Within ML-r²SCAN+U, CaAg2CoF6 (P21/c) (remark: without LO-TO splitting) is found to have a highest zone-center phonon frequency of 456 cm-1. Within ML-r²SCAN+rVV10, Sr5SnS6 (C2/m) (remark: without LO-TO splitting) is found to have a highest zone-center phonon frequency of 239 cm-1. Ga4ScPO6 (C2) was studied in ML-DFT-r2SCAN (remark: without LO-TO splitting), where its highest zone-center phonon frequency equals 721 cm-1. Within ML-r²SCAN+rVV10, Ni5SnTe5S6 (P31m) (remark: without LO-TO splitting) is found to have a highest zone-center phonon frequency of 344 cm-1.